Properties predicted by machine learning for materials that may not exist (not first-principles results):

| formula | symmetry | theory | remark | result |
|---|---|---|---|---|
| a-Si–Ti–B–O (25.4 at.% Si, 5.4 at.% Ti, 3 at.% B and 66.2 at.% O) | - | ML-r²SCAN+rVV10 | a learned potential made the glass | mean coordination of the cations 3.97 |
| hexagonal Sc2Mn12P7 | P-6 | ML-DFT-r2SCAN | - | interband ε2 (3 eV) 13.3 |